These notes report only estimates from a machine-learned model of what the named methods would give, not calculations or measurements. Some random noise has been added.

In the ML-predicted r²SCAN+rVV10 description of molybdenum(110) deposited over 9.8 Cl atoms per square nanometre on cobalt monosilicide (110) (FeSi structure) (remark: this method has passed no lab check, and failed one on pairs that react), the work of separation (relaxed, with the impurity staying on whichever surface gives the lower energy) is 0.42 J m-2.
Method: ML-predicted r²SCAN; property: relaxed separation work; structure: antimony(0001) on nickel monosilicide (011) (MnP structure) with H impurities at 6.0e14 cm⁻² where the two meet (remark: not checked against measurements); value: about 0.23 J m-2.
Estimated relaxed film-substrate work of separation for Sr-terminated SrVO3(001) (cubic perovskite structure) coated with lead(111), with 4.1 atoms/nm² of F at the boundary (remark: not checked against measurements) (ML-predicted r²SCAN): 0.1 J m-2.
Based on ML-predicted r²SCAN+rVV10, the work of adhesion (energy per area to part the interface into relaxed surfaces, leaving the impurity where the energy is lower) for ruthenium(0001)/Si-terminated lanthanum oxyorthosilicate (010) (X1 oxyorthosilicate structure) with an amount of N equivalent to 1/3 ML between film and substrate (remark: this method failed a lab check: a work of adhesion's change between two substrates) is estimated at 1.1 J m-2.
